ML estimates for known or invented materials (not calculations).

Crystal & Symmetry & Theory & max. energy harvesting FoM [GPa] \\
\hline
BeO$_{7}$S$_{2}$Si$_{2}$ & P312, #149 & ML-r2SCAN & 1.0 \\
HfOSe & P3m1, #156 & ML-r2SCAN+rVV10 and r2SCAN & 2.5 \\
O$_{5}$Sr$_{2}$ZnZr & Cmc2$_{1}$, #36 & ML-r2SCAN & 5.2 \\
BaK$_{2}$Sn & Pmc2$_{1}$, #26 & ML-r2SCAN+rVV10 and r2SCAN & 0.1 \\
Sm3Pt3Sb4 & I-43d & ML-r2SCAN+rVV10 and r2SCAN & 2.2 \\
GaIr$_{3}$S$_{8}$Ti & R3m, #160 & ML-r2SCAN and PBEsol+U & 0.4 \\
Br$_{4}$NbORb & C2, #5 & ML-r2SCAN+rVV10 and r2SCAN & 0.9 \\
WOBr$_{4}$ (tungsten oxytetrabromide) & I4, #79 & ML-r2SCAN+rVV10 and r2SCAN & 2.6 \\
Na2BaSiO4 & P63cm & ML-r2SCAN & 7.7 \\
BeMg$_{4}$Se$_{5}$ & I$\bar{4}$m2, #119 & ML-r2SCAN & 0.7 \\
ordered Bi$_{2}$Te$_{2.5}$Se$_{0.5}$ & Cm, #8 & ML-r2SCAN+rVV10 and r2SCAN & 0.1 \\
AuScTe & F$\bar{4}$3m, #216 & ML-r2SCAN & 0.6 \\
Ca2OS & Pmn21 & ML-r2SCAN+rVV10 and r2SCAN & 4.1 \\
AuCS$_{2}$ & P$\bar{4}$m2, #115 & ML-r2SCAN+U+rVV10 and HSE06 & 0.3 \\
Nd$_{2}$O$_{7}$SiZn$_{2}$ & P$\bar{4}$2$_{1}$m, #113 & ML-r2SCAN & 1.6 \\
CuGaOSe & Cc & ML-r2SCAN & 1.5 \\
BaCaLaNbO$_{6}$ & P1, #1 & ML-r2SCAN & 1.4 \\
CF$_{2}$O$_{3}$PdRa & P6$_{3}$, #173 & ML-r2SCAN+U and HSE06 & 0.4 \\
Al$_{4}$SnTe$_{7}$ & Pmn2$_{1}$, #31 & ML-r2SCAN+rVV10 and r2SCAN & 0.1 \\
BiCa$_{4}$OP & I4mm, #107 & ML-r2SCAN+rVV10 and r2SCAN & 0.4 \\
RbKCrO4 & R3m & ML-r2SCAN & 1.0 \\
ordered Sn$_{0.25}$Si$_{0.75}$S & Pm, #6 & ML-r2SCAN+rVV10 and r2SCAN & 0.3 \\
CaVSi2O7 & C2 & ML-r2SCAN+U and HSE06 & 14.6 \\
Sr2LaAlS5 & Cmc21 & ML-r2SCAN & 0.7 \\
Bi2CaPdO6 & R3 & ML-r2SCAN & 39.8 \\
hexagonal barium titanium sulfide & P6$_{3}$cm, #185 & ML-r2SCAN+rVV10 and r2SCAN & 1.0 \\
ordered BeSe$_{0.5}$S$_{0.5}$ & I$\bar{4}$2d, #122 & ML-r2SCAN & 0.9 \\
ordered Zn$_{0.8}$Cd$_{0.2}$Te & I$\bar{4}$m2, #119 & ML-r2SCAN & 0.0 \\
Mg2ZnTeSe4 & Pmn21 & ML-r2SCAN & 0.8 \\
Ba$_{2}$MgS$_{5}$Zr & Cmc2$_{1}$, #36 & ML-r2SCAN & 0.6 \\
GaSbSe & Pm & ML-r2SCAN+rVV10 and r2SCAN & 0.2 \\
AgMgO$_{4}$Sb & I$\bar{4}$, #82 & ML-r2SCAN & 2.9 \\